Note: every value here is a machine-learned estimate of the named method's result; none was calculated or measured. Some random noise has been added.

For Mg on a host lattice site at the buried interface of Ni3Ge (Cu3Au type)-covered Si(111) (remark: an idealized interface), ML-predicted r2SCAN gives the bulk-to-interface transfer energy (dopant energy at the best interface site minus that in the semiconductor) as about -2.7 eV.
Estimated work of separation (relaxed separated slabs minus the joined interface, per unit area, with the impurity on its preferred side) for the Sr(001)/Zr-ended aluminium diboride-type ZrB2(0001) stack with an amount of O equivalent to 2.17 ML between the layers (remark: not checked against measurements) (ML-predicted r2SCAN): 2.3 J/m².
The predicted defect-defect binding energy for Y2O3 containing one As atom in place of a host O atom and interstitial Pd as nearest neighbours (remark: all defects neutral), using ML-predicted HSE06, is about 4.3 eV.
For the cluster binding energy (isolated neutral vacancy and dopants minus the neutral cluster) of the dopant-decorated vacancy Ga2NV in Ge, ML-predicted HSE06 yields 2.8 eV.
The ML-predicted HSE06 functional places the overall cluster binding energy (all species neutral, positive when more stable than the fully separated parts) for the vacancy-centred Si3AlV cluster in Ge (Fd-3m) at 0.78 eV.
As for an interstitial N atom immediately neighbouring Fe at a site normally held by B in BN (P63/mmc) (remark: all defects neutral), the defect-pair binding energy with ML-predicted HSE06 comes out at about 1.69 eV.
The binding energy (separated minus paired, all defects neutral) that ML-predicted HSE06 assigns to a defect pair in monolayer MoSe2 with one Sb atom in place of a host Mo atom next to substitutional In on the Mo site is about 1.4 eV.
Entry for the first-neighbour pair formed by an added O atom on top of the layer and F at a site normally held by Se in monolayer MoSe2 (remark: all defects neutral): ML-predicted HSE06 defect-pair binding energy = 1.2 eV.
Going by ML-predicted r2SCAN+rVV10, the work of separation for Ta(110) on ZrO2(101) (tetragonal zirconia structure) with 1.0e15 O atoms per square centimetre between them (remark: this method failed a lab check: a work of adhesion's change between two substrates) should be 1.46 J/m².
The ML-predicted r2SCAN data give the segregation energy (best interface site versus semiconductor bulk, negative values favour pile-up) for the amorphous Sc0.9Hf0.1O1.55/Si(001) interface with an extra Co atom between lattice sites (remark: an idealized interface; a learned potential made the glass) as -0.08 eV.
The entry for W substituting for Si as a nearest neighbour of Li on the Si sublattice in SiGe (F-43m) records the ML-predicted HSE06 binding energy (separated minus paired, all defects neutral) as about 0.5 eV.
The ML-predicted HSE06 functional places the capture energy (drop in energy on adding one neutral interstitial to the neutral cluster) for the Te4V complex in Si (Fd-3m) after capturing one Hf atom in an interstitial position at 0.3 eV.
The short answer is that the ML-predicted r2SCAN segregation energy (best interface site versus semiconductor bulk, negative values favour pile-up) for an interface between Pt7Cu and Si(110) containing Nb at an interstitial site (remark: an idealized interface) is about -2.8 eV.
For the Bi-on-Si substitution where Zr5Si3 (Mn5Si3 type) meets Si(111) (remark: an idealized interface), the minimum segregation energy (interface minus semiconductor interior, at the most favourable site) expected from ML-predicted r2SCAN is about -0.69 eV.
The ML-predicted r2SCAN value of the solute segregation energy (energy with the dopant at its preferred interface site less that with it in the semiconductor) for an interstitial Na atom at the plane of contact between VSi2 and Si(110) (remark: an idealized interface) is -2.0 eV.
